- junction between KSbO₃ and La₀.₅Bi₀.₅InO₃, pseudomorphic on AgNbO₃(001): an ML model of a dielectric-dependent hybrid+SOC (remark: this method failed a lab check) hole barrier from the first layer into the second -1.26 eV
- β-Al0.75Ga1.25O3/β-Al0.75In0.5Ga0.75O3 on β-Al1.25In0.5Ga0.25O3(−201): an ML model of a dielectric-dependent hybrid+SOC (remark: this method failed a lab check) hole barrier from the first layer into the second -0.35 eV
- junction between Ca₀.₅Pb₀.₅HfO₃ and PbSnO₃, pseudomorphic on Ba₀.₅Sr₀.₅TiO₃(001): an ML model of a dielectric-dependent hybrid+SOC (remark: this method failed a lab check) hole barrier from the first layer into the second 0.60 eV
- junction between β-Al₁.₂₅In₀.₅Ga₀.₂₅O₃ and β-Al₀.₅In₀.₂₅Ga₁.₂₅O₃, pseudomorphic on β-Al₀.₅Ga₁.₅O₃(−201): an ML model of a dielectric-dependent hybrid+SOC (remark: this method failed a lab check) hole barrier from the first layer into the second -0.03 eV